Estimates from a network trained on simulations (not calculations)

According to an ML model of a dielectric-dependent hybrid+SOC, a SrSnO3/YAlO3 heterostructure (substrate: SrSn0.75Ti0.25O3(001)) (remark: this method failed a lab check) has a ΔE_c (YAlO3 relative to SrSnO3) of 2.89 eV.
According to an ML model of a dielectric-dependent hybrid+SOC, a NaSbO3/BaHf0.25Ti0.75O3 heterostructure (substrate: SrTiO3(001)) (remark: this method failed a lab check) has a ΔE_c (BaHf0.25Ti0.75O3 relative to NaSbO3) of 1.07 eV.
At the ML model of a dielectric-dependent hybrid+SOC level, a Sr0.5Pb0.5Zr0.25Ti0.75O3/La0.5Bi0.5In0.5Lu0.5O3 heterostructure (substrate: BiScO3(001)) (remark: this method failed a lab check) shows a ΔE_c (La0.5Bi0.5In0.5Lu0.5O3 relative to Sr0.5Pb0.5Zr0.25Ti0.75O3) of 1.32 eV.
At the ML model of a dielectric-dependent hybrid+SOC level, SrSnO3/PbZr0.75Sn0.25O3 on SrTiO3(001) (remark: this method failed a lab check) shows a ΔE_c (PbZr0.75Sn0.25O3 relative to SrSnO3) of -0.11 eV.